Estimates, from a fitted model

Table. ML-estimated total thermal conductivity [W/(cm K)].
CoCu: 1.06
hexagonal CoAs0.8P0.2 (P63/mmc): 0.126
CuCr0.64Sn1.36S4: 0.0110
Pb0.7Sn0.3S: 0.0069
Pt0.98Au0.02: 0.62
Sn10S3: 0.124
YbZn2Pt2: 0.467
SrFBaBiS3: 0.0078
DyH3: 0.065
Hf0.3Re2.7Se4Cl: 0.0133
SrGa2GeS6: 0.0101
CuTi0.83Co1.17S4: 0.0196
CdIn4P4Se: 0.073
Zn5Ga2S8: 0.061
YMgSb (F-43m): 0.138
tetragonal MgCd2HgTe4 (I-4): 0.0100
LuBr3: 0.0148
Zr0.8952Ti2.0888Al0.964Si0.052: 0.104
Rb2FeS2: 0.0131
AgGaSnTe4: 0.0102
Sc0.98Yb0.02BO3: 0.205
Cu3NbS3.7Se0.3: 0.0319
Sr1.3Ce0.001F1.7: 0.119
Eu2Y4FeS10: 0.0115